| crystal | space group | system | theory | remark | formation energy with the Fermi level at midgap [eV] |
|---|---|---|---|---|---|
| Zr$_{3}$GeO$_{8}$ | I$\bar{4}$2m | substitutional vanadium on the germanium site, in the growth that favours it most | ML-r2SCAN with HSE06 band edges | further charges may be stable | 0.1 |